1. monoclinic Cu2HgIn2S5 (Cm, no. 8), substitutional La on the Hg site (La_Hg), at the chemical potential limit most favorable to the defect: ML-r²SCAN with HSE06 band edges (remark: further charges may be stable) defect formation energy at mid-gap 1.42 eV
2. triclinic ordered BaSe0.75S0.25 (P-1, no. 2), Se self-interstitial (Se_i), at the chemical potential limit most favorable to the defect: ML-r²SCAN+rVV10 with HSE06 band edges (remark: further charges may be stable) defect formation energy at mid-gap 1.26 eV
3. Ba2BiInSe5 (Cmc21), Gd on Bi's site, in the growth that favours it most: ML-r²SCAN+rVV10 with HSE06 band edges (remark: further charges may be stable) defect formation energy at mid-gap -0.05 eV
4. GaBe2CuS4 (I-42m), Be-site Ag: an ML model of the study of a defect (r²SCAN, against HSE06's band edges, with one trapped carrier's self-interaction removed) (remark: further charges may be stable) E_form (mid-gap Fermi level, growth conditions favoring the defect) -0.12 eV